# Predictions of a model fitted to DFT for possibly hypothetical materials (not simulated directly)

Compound, Symmetry, System, Functional, Remark, Result
Ba2TiS4, "P21/m, monoclinic", "Nb on the Ti site, in the growth environment that most promotes this defect", ML-r²SCAN+rVV10 with HSE06 band edges, further charges may be stable, formation energy with the Fermi level at midgap 0.31 eV
oP10-CrB4, -, "migration of the B vacancy, path: the easiest", ML-r²SCAN on a learned potential's paths, -, migration energy ΔEm 1.22 eV
K3Sr3BSb4N8, "Pnma, orthorhombic", -, ML-r²SCAN+rVV10, without LO-TO splitting, highest-frequency Γ mode without LO–TO splitting 1592 cm-1
TiGe2O6, "C2/c, monoclinic", -, ML-r2SCAN, -, bulk modulus B0 92 GPa
a-Si23.2Hf8Ta5.1O40.8N22.9, -, -, ML-r2SCAN, a learned potential made the glass, per-atom formation energy -2.22 eV atom⁻¹
TiGeBi, Cm, "neutral Ti vacancy, Ti-rich", ML-r2SCAN, -, ΔEf 2.05 eV
C24H18ClCr2CsO8, "P-1, triclinic", -, ML-r²SCAN+rVV10, -, heat of formation -0.34 eV atom⁻¹
SnTiN2, P3m1, -, ML-HSE06, -, estimated band-gap energy 0.06 eV
Sr5Zn2In, "I4/mcm, tetragonal", -, ML-LDA, -, modulus of elasticity in shear 12.3 GPa
Sc2Pd3Ag3, "P63/mmc, hexagonal", (10-12) surface, ML-r2SCAN, -, E_vac − EF 4.00 eV
Ag(BF4)F2, C2/m, -, ML-r²SCAN+rVV10, -, bulk modulus B0 27.7 GPa
I2O5, "P21/c, monoclinic", "(001) surface, from the bulk band edges", ML-HSE06, -, valence band maximum below the vacuum level 8.23 eV
GaAlAs2, "I-42d, tetragonal", "Al interstitial migration, ion charge: 3, path: the easiest", ML-r²SCAN on a learned potential's paths, -, migration energy ΔEm 1.00 eV
a-(Ge0.42Te0.3Zr0.28)O2, -, -, ML-r²SCAN+rVV10, a learned potential made the glass, Young's modulus 64 GPa
ZrF2, P63/mmc, -, ML-HSE06, -, estimated band-gap energy 1.88 eV
CoAl(110)–HfSiO4(100) interface, -, -, ML-r²SCAN+rVV10 with HSE06 band edges, -, electron injection barrier 2.63 eV